# Output of a DFT surrogate for real and hypothetical materials (not simulated directly)

Mn$_2$Au$_3$Zn$_7$ (P2/m) / ML-DFT-r2SCAN / lowest plasmon excitation energy 12.3 eV
La$_6$HfZn$_9$Fe$_2$Pd$_2$ (P$\bar{6}$m2) / ML-DFT-r2SCAN / lowest plasmon excitation energy 12.4 eV
YbNi2 (Fd-3m) / ML-DFT-r2SCAN / lowest plasmon excitation energy 11.2 eV
SmMgSi$_2$NiIr (Cm) / ML-DFT-r2SCAN / lowest plasmon excitation energy 17.1 eV